# Approximate values from a learned model for materials that may not exist (not simulated directly)

## CsLaO₂ in R3̄m, rhombohedral
ML-r2SCAN+rVV10 results
mh* along c: 3.1 m0

## Fr₂Na₃CeVAgBr₁₂ in Fdd2, orthorhombic
ML-r2SCAN+U results
mh* along c: 18.7 m0

## C₁₄H₈AuCrN₇ in C2/m, monoclinic
ML-r2SCAN+rVV10 results
mh* along c: 3.3 m0

## Ba₁₃Sn₈Si₆N₂₂ in I4̄2m, tetragonal
ML-r2SCAN+rVV10 results
mh* along c: 1.70 m0

## Sr₃GaB₆PO₁₂ in R3m, rhombohedral
ML-r2SCAN results
mh* along c: 10.5 m0

## potassium pentachloronitrosylruthenate(II) in Pnma, orthorhombic
ML-r2SCAN results
mh* along c: 12.4 m0

## CoSnF₇ in P2₁, monoclinic
ML-r2SCAN+U results
mh* along c: 12.9 m0

## LiTlCd₂O₄ in I4̄2m, tetragonal
ML-r2SCAN results
mh* along c: 1.86 m0